Learned estimates of DFT results for possibly hypothetical materials:

Within ML-PBEsol + spin-orbit coupling, La6Al2Re (space group Fm-3m) is found to have a resistivity at 300 K of 158 μΩ cm.
Within ML-r2SCAN, Er2Pt on InAlAs2(110) is found to have an interface energy of -0.73 J/m².
Within ML-r2SCAN, a Ga3Nb/amorphous SiO2 gate stack (remark: a learned potential made the glass; this method failed a lab check) is found to have an effective work function of 4.31 eV.
Within ML-r2SCAN+rVV10 with HSE06 band edges, monolayer WSi2N4 on NbSe2 (remark: this method failed a lab check) is found to have an electron barrier of 2.36 eV.
Within ML-r2SCAN, quasi-harmonic to first order, LiPdRh3Au3 (space group P-42m) is found to have a mean linear thermal expansion at 300 K by r2SCAN of 13.4 10⁻⁶/K.
the KPrO2(0001) [R-3m]/AlP(110) [F-43m] interface was studied in ML-r2SCAN+rVV10 (remark: this method failed a lab check), where its work of separation equals 0.26 J/m².
A missing O atom in BeTa2O6 (space group P42/mnm) (in the growth that favours it most) was studied in ML-r2SCAN with HSE06 band edges (remark: further charges may be stable), where its formation energy with Fermi level in mid gap equals -0.91 eV.
MgSi2O5(103) surface (space group P-1) was studied in ML-r2SCAN, where its ionization potential equals 7.14 eV.
Within ML-r2SCAN+D4, ScAl(112) surface (space group P4/nmm) is found to have a surface energy of 1.41 J/m².
Within ML-RPBE, TiPtIn(0001) surface (space group P63/mmc) is found to have an adsorption energy of C by RPBE of 2.73 eV.
Within ML-r2SCAN+rVV10 with HSE06 band edges, Pm-3m BaZrO3(100) on Fd-3m C(110) is found to have a valence offset (film less substrate) of -1.02 eV.
Ru3Pd on amorphous SiO2 was studied in ML-r2SCAN (remark: a learned potential made the glass; this method failed a lab check), where its effective work function equals 4.45 eV.
The Cu interstitial in hafnium disulphide (space group P63/mmc) (in the growth that favours it most) was studied in ML-r2SCAN+rVV10 with HSE06 band edges (remark: further charges may be stable), where its formation energy with Fermi level in mid gap equals -0.16 eV.
melt-quenched amorphous S-Te (49 at.% Te, balance S) was studied in ML-r2SCAN+rVV10 (remark: a learned potential made the glass), where its Young's modulus equals 16.4 GPa.
amorphous Se35Mg34Ta31 oxynitride with 34% N was studied in ML-r2SCAN (remark: a learned potential made the glass), where its estimated gap with tail states equals 2.49 eV.
Within ML-r2SCAN+rVV10, the ZnO(11−20)–Mo(110) interface (remark: this method failed a lab check) is found to have a work of separation of 2.34 J/m².